Estimates for ideal, clean interfaces

Q: What does surrogate r2SCAN+rVV10 give for the trigonal platinum diselenide (0001)/orthorhombic copper cadmium germanium sulfide (010) interface (remark: this method failed a lab check: work of separation)?
A: The work of separation is 0.4 J/m².

Task: estimate the surrogate r2SCAN+rVV10 result for the cubic cuprous oxide (110)/orthorhombic lanthanum lutetium oxide (001) interface.
Answer: work of separation 1.6 J/m²

Task: estimate the surrogate r2SCAN+rVV10 result for the trigonal MgBe2N2(10-11)/indium monoselenide (0001) [P-6m2] interface.
Answer: work of separation 0.3 J/m²

Q: What does surrogate r2SCAN+rVV10 give for P63/mmc Ti(10-11) on Pnnm InS(101) (remark: this method failed a lab check: work of separation)?
A: The work of separation is 3.5 J/m².

Task: estimate the surrogate r2SCAN+rVV10 result for the cubic lithium(110)/cubic ScPt3(111) interface.
Answer: work of separation 2.7 J/m²

Task: estimate the surrogate r2SCAN+rVV10 result for the tungsten(100) [Im-3m]/tetragonal Ca4Sb2O(001) interface (remark: this method failed a lab check: work of separation).
Answer: work of separation 1.7 J/m²

Q: What does surrogate r2SCAN+rVV10 give for the rhombohedral gallium oxide (10-11)/cubic calcium oxide (100) interface?
A: The work of separation is 1.2 J/m².

Task: estimate the surrogate r2SCAN+rVV10 result for the trigonal zirconium ditelluride (0001)/orthorhombic zirconium digermanide (010) interface.
Answer: work of separation 1.1 J/m²

Q: What does surrogate r2SCAN+rVV10 give for I41/amd YSi2(001) on P63/mmc Pt2Si3(0001)?
A: The work of separation is 2.5 J/m².

Task: estimate the surrogate r2SCAN+rVV10 result for Pnnm CuSe2(010) on P63/mmc BaAgSb(10-10) (remark: this method failed a lab check: work of separation).
Answer: work of separation 1 J/m²

Task: estimate the surrogate r2SCAN+rVV10 result for the orthorhombic bismuth metasilicate (110)/tetragonal bismuth oxyiodide (001) interface.
Answer: work of separation 0.2 J/m²

Task: estimate the surrogate r2SCAN+rVV10 result for the hexagonal strontium(0001)/cubic ScRh3(111) interface.
Answer: work of separation 2.3 J/m²

Q: What does surrogate r2SCAN+rVV10 give for Pnnm In4Se3(010) on Pnma SrHfO3(010)?
A: The work of separation is 0.4 J/m².

Q: What does surrogate r2SCAN+rVV10 give for lanthanum(111) in contact with niobium nitride (110) (rock salt structure) (remark: this method has passed no lab check, and failed one on pairs that react)?
A: The work of separation is 3.3 J/m².

Q: What does surrogate r2SCAN+rVV10 give for palladium(001) in contact with strontium fluoride (111) (fluorite structure) (remark: this method failed a lab check: a work of adhesion's change between two substrates)?
A: The work of separation is 0.6 J/m².

Task: estimate the surrogate r2SCAN+rVV10 result for the hexagonal rhenium(0001)/hexagonal magnesium(0001) interface.
Answer: work of separation 2.8 J/m²